{"formula": "tetragonal CsNb3O8", "sg": "I4", "case": "for T = 300 K", "xc": "ML-r2SCAN+U", "isotopically pure κph [W/(m K)]": 1.71}
{"formula": "tetragonal CdCuLiS4Si", "sg": "I-4", "xc": "ML-r2SCAN", "ε∞ (r2SCAN)": 5.55}
{"formula": "monoclinic Cd3Cl2IP", "sg": "Pm", "xc": "ML-r2SCAN+rVV10", "effective hole mass [m₀]": 0.59}
{"formula": "triclinic C6H7ClINO4", "sg": "P-1", "case": "neutral O vacancy (V(O)), oxygen chemical potential at its upper limit", "xc": "ML-r2SCAN", "defect formation energy [eV]": 1.19}
{"formula": "trigonal Ca3ClS", "sg": "P-3m1", "xc": "ML-r2SCAN", "bulk modulus [GPa]": 31.5}
{"formula": "orthorhombic Be3Cu2HgS7Sn", "sg": "Ccce", "xc": "ML-r2SCAN", "remark": "without LO-TO splitting", "ω_max(Γ) [cm⁻¹]": 578}
{"formula": "monoclinic Bi3Br16Cl8Sb3", "sg": "C2", "case": "(10-1) face, from the bulk band edges", "xc": "ML-r2SCAN", "ionization potential [eV]": 7.40}
{"formula": "amorphous indium-tellurium-selenium (26 at.% In, 66 at.% Te and 8 at.% Se)", "xc": "ML-r2SCAN with HSE06's shift", "remark": "a learned potential made the glass; this method failed a lab check", "predicted Tauc gap [eV]": 0.79}
{"formula": "monoclinic Ag16Cd7MgS32Si8", "sg": "Cm", "case": "Si vacancy (V(Si)), growth conditions giving the lowest defect formation energy", "xc": "ML-r2SCAN+rVV10 with HSE06 band edges", "remark": "further charges may be stable", "E_form (EF at midgap) [eV]": 2.02}
{"formula": "VN (100) (Fm-3m)/GeO2 (10-10) (P3121)", "xc": "ML-r2SCAN+rVV10 with HSE06 band edges", "remark": "this method failed a lab check", "barrier height ΦBn [eV]": 1.47}
{"formula": "tetragonal Ba2Mg4NiPt4", "sg": "P4/mmm", "xc": "ML-r2SCAN", "modulus of rigidity (G) [GPa]": 28.5}
{"formula": "monoclinic As2Ga6S7", "sg": "Cm", "xc": "ML-r2SCAN", "predicted VBM–CBM gap [eV]": 1.60}
{"formula": "triclinic Ga4O12Pb3", "sg": "P-1", "xc": "ML-r2SCAN", "electronic dielectric constant": 5.56}
{"formula": "LaScO3/Ba0.5Pb0.5Zr0.75Ge0.25O3 on SrTiO3(001)", "xc": "an ML model of a dielectric-dependent hybrid + spin-orbit coupling", "remark": "this method failed a lab check", "conduction band offset (Ba0.5Pb0.5Zr0.75Ge0.25O3 relative to LaScO3) [eV]": -1.55}
{"formula": "monoclinic InO8P2V", "sg": "C2/m", "xc": "ML-r2SCAN", "remark": "without LO-TO splitting", "ω_max(Γ) [cm⁻¹]": 1169}
{"formula": "zirconium-sodium metallic glass (62 at.% Zr and 38 at.% Na)", "xc": "ML-r2SCAN", "remark": "a learned potential made the glass", "energy of formation [eV per atom]": 0.25}
{"formula": "monoclinic CoLi3Mn2O6", "sg": "C2", "xc": "ML-r2SCAN", "electronic dielectric constant": 5.43}
{"formula": "cubic SbSr6", "sg": "Pm-3m", "case": "(211) face", "xc": "ML-PBEsol", "E_surf [J/m²]": 0.41}
{"formula": "Al (110) (Fm-3m)/CaCN2 (01-12) (R-3m) interface", "xc": "ML-r2SCAN+rVV10", "remark": "this method failed a lab check", "W_sep [J/m²]": 0.64}
{"formula": "Ba2La4CuPdO10", "sg": "Cmmm", "xc": "ML-r2SCAN", "effective hole mass [m₀]": 7.5}
{"formula": "C12H16O2", "sg": "P21/c", "case": "(100) surface", "xc": "ML-r2SCAN", "E_surf [J/m²]": 0.04}
{"formula": "a-Si30.1Zr6.7Ta2.8O19.9N40.5", "xc": "ML-r2SCAN+rVV10", "remark": "a learned potential made the glass", "Young's modulus (Y) [GPa]": 171}
{"formula": "triclinic Co7F18", "sg": "P-1", "xc": "ML-r2SCAN+U", "predicted VBM–CBM gap [eV]": 0.93}
{"formula": "Si2B6As", "sg": "Ccce", "xc": "ML-HSE06", "predicted VBM–CBM gap [eV]": 2.29}